Crystal, Space group, System, Method, Remark, Result
Bi2Sc3Te, Fddd, -, ML-r2SCAN+rVV10, -, shear modulus G 40 GPa
NbTiAs3, Cmcm, (151) slab, ML-PBEsol, -, electron work function 4.7 eV
Cu14LaC16Se21, P2, -, ML-r2SCAN, -, enthalpy of formation -0.1 eV/atom
CaMnO3 (calcium manganate), Pnma, temp. 300 K, ML-r2SCAN, -, κL (isotopically pure) 9 W m-1 K-1
I-42d AgAlTe2(110) on P-4m2 AlYAs2(112) [zincblende (110)], -, -, ML-r2SCAN+rVV10, this method failed a lab check, interfacial work of separation 1.0 J m⁻²
W4Ru4La3Sr5O24, P1, (010) slab, ML-r2SCAN, -, surface formation energy 1.3 J m⁻²
Ga3Zn gate electrode on amorphous ZrO2, -, -, ML-r2SCAN, a learned potential made the glass; this method failed a lab check, EWF 3.9 eV
Si8Se3S4O, Pc, temp. 300 K, ML-r2SCAN, -, κL (isotopically pure) 5 W m-1 K-1
YScO3 (yttrium orthoscandate), P63cm, "tungsten-on-scandium substitution (W_{Sc}), at the defect's most favorable μ limit", ML-r2SCAN with HSE06 band edges, further charges may be stable, formation energy (EF = Eg/2) -0.9 eV
GaTiAcSrSi2O10, C2, temp. 300 K, ML-r2SCAN, -, κL (isotopically pure) 2.7 W m-1 K-1
hexagonal NbN(10-11)/rhombohedral Bi2Te3(0001) interface, -, -, ML-r2SCAN+rVV10 with HSE06 band edges, this method failed a lab check, n-type Schottky barrier height -0.8 eV
UYNd6Se7S6, P-3m1, "(0001) slab, from the bulk band edges", ML-r2SCAN+rVV10, 4f levels left out, ionization energy 6.1 eV
AlYLiPN4, I-4, "neutral vacancy on the nitrogen sublattice (V_{N}), N-rich conditions", ML-r2SCAN, -, formation energy E_f 4.3 eV
InZn2AlNa3Ge2, P-6m2, (10-11) slab, ML-r2SCAN, -, surface formation energy 0.6 J m⁻²
amorphous SiO2/HfO2 gate stack with 75% Li–25% Zr oxide dipole layer, -, -, ML-r2SCAN, a learned potential made the glass; this method failed a lab check; the HfO2 is largely crystalline, shift in threshold voltage -0.74 V
TaSe, I4/mmm, -, ML-r2SCAN+rVV10, -, enthalpy of formation -0.6 eV/atom